# Predictions of a model fitted to DFT for possibly hypothetical materials (not calculations)

With ML-r2SCAN+rVV10, we obtain for the Rh(001)/TeO2(101) interface (remark: this method failed a lab check) an interfacial work of separation of 1.4 J/m².
Calculations on Ga(010) on N-ended Ta2N(11−21) (ε-Fe2N structure) with ML-r2SCAN+rVV10 (remark: this method failed a lab check) yield an interfacial work of separation of 1.8 J/m².
With ML-r2SCAN+rVV10, we obtain for the Ir(001)/Al-terminated Ti2AlC(0001) interface (remark: this method failed a lab check) an interfacial work of separation of 5.5 J/m².
With ML-r2SCAN+rVV10, we obtain for the Cr(110)/SnO(001) interface (remark: this method failed a lab check) an interfacial work of separation of 1.6 J/m².